Rough figures, taken from calculations and perturbed at random

approximate HSE run on m-HfO2, Sn(Hf)-V(O) complex finished: pairing energy (neutral defects, energy released on pairing) = 1.8 eV